Q: What does ML-r2SCAN with HSE06 band edges give for lithium at the sulfur position in Sn6B2SeS12 [#82] (under the most favorable growth conditions for the defect) (remark: further charges may be stable)?
A: The ΔH_f (E_F = E_VBM + E_g/2) is 1.1 eV.

Task: estimate the ML-r2SCAN+rVV10 with HSE06 band edges result for an antimony vacancy defect in InGaBSb3 [#44] (under the most favorable growth conditions for the defect) (remark: further charges may be stable).
Answer: ΔH_f (E_F = E_VBM + E_g/2) 2.0 eV